Machine-learning estimates, not calculations

When a hexagonal MoS2(0001)/antifluorite Li2O(111) junction is calculated with ML-estimated r²SCAN+rVV10, the work of separation W_sep is 0.39 J m-2.

When a cubic Fe(100)/cubic SiC2N4(100) junction is calculated with ML-estimated r²SCAN+rVV10 (remark: this method failed a lab check: work of separation), the work of separation W_sep is 1.73 J m-2.

When a rhombohedral Ni3Se2(01-12)/rhombohedral RbErO2(0001) junction is calculated with ML-estimated r²SCAN+rVV10 (remark: this method failed a lab check: work of separation), the work of separation W_sep is 0.47 J m-2.

We ran ML-estimated r²SCAN+rVV10 on a M'-GdTaO4(001)/cubic Cu3TaS4(110) junction and found that its work of separation W_sep is 0.66 J m-2.

When a trigonal SnS2(0001)/tetragonal RbN3(100) junction is calculated with ML-estimated r²SCAN+rVV10, the work of separation W_sep is 0.26 J m-2.

When P6/mmm ThIr5(11-21) on P63/mmc AlTi4N3(0001) is calculated with ML-estimated r²SCAN+rVV10, the work of separation W_sep is 5.64 J m-2.

We ran ML-estimated r²SCAN+rVV10 on an antiperovskite Ti3InN(100)/fcc Al(100) junction and found that its work of separation W_sep is 2.54 J m-2.

We ran ML-estimated r²SCAN+rVV10 on a cubic FeNi3(100)/monoclinic MgMoO4(110) junction (remark: this method failed a lab check: work of separation) and found that its work of separation W_sep is 1.08 J m-2.